Estimates, from a fitted model

# ML-estimated θ_D [kelvins]; ML-estimated atomic volume Ω [Å³]; ML-estimated heat of formation [eV/atom]; ML-estimated Hill shear modulus [gigapascals]
ZrTe₀.₃S₁.₇, 255, 24.1, -1.7, 24
SmNi₃Ga₂, 374, 15.29, -0.55, 62
As₃Pd₇, 202, 15.22, -0.41, 24
Yb4Ag2Sb5, 187, 26.2, -0.80, 24
TiZnCo₂Sb₂, 331, 17.35, -0.39, 56
Zr₀.₉Hf₀.₁N₀.₉₃₅, 542, 12.10, -1.9, 160
CeNiSb₀.₆P₁.₄, 319, 19.24, -1.1, 55
P213 CrMn3Ge, 413, 13.00, -0.16, 68
Sc₁.₉₇Sb₀.₀₃Se₃, 295, 23.9, -1.9, 33
Mn₀.₃₄Ni₀.₆₆, 424, 11.90, -0.13, 78
YbRh₃C, 287, 13.55, -0.47, 66
CeSbP₅, 303, 21.8, -0.57, 31
I0.09Ir0.81Sb0.84Se, 277, 20.7, -0.51, 64
PrBiSSeO, 216, 23.0, -1.8, 31
NdHoMgTaNb, 208, 24.0, -0.01, 32
MnZn₃Fe₂, 353, 13.47, -0.08, 50
Ba₀.₃₇Rb₀.₆₃SbO₃, 453, 14.85, -2.1, 69
Cc TaIr2Si2, 265, 14.40, -0.68, 80
F, 157, 15.15, -0.22, 3.5
Nb₃V₀.₄Cr₀.₆Se₆, 273, 20.1, -1.0, 46
H₃Pd₄, 288, 9.45, -0.10, 39
SrPAu, 260, 22.8, -0.9, 41
ZnNb3, 276, 17.17, -0.05, 47
YRe₂GeC, 303, 15.79, -0.39, 77
NaBiSb₂, 150, 30.4, -0.21, 12
BaCuSb, 250, 28.8, -0.75, 31
EuNiF, 263, 17.04, -2.0, 34
Tl₂Bi₂Cr₂O, 136, 22.8, -0.36, 17
Ba₂Mn₂CaAs₂O₂, 254, 21.2, -1.8, 37
CaCu13, 336, 13.08, -0.05, 46
CaNb0.4Sb1.6O6, 441, 12.83, -2.3, 53
Ta₁.₉₂Ti₀.₀₈Ru₃Sn₂, 335, 16.96, -0.40, 90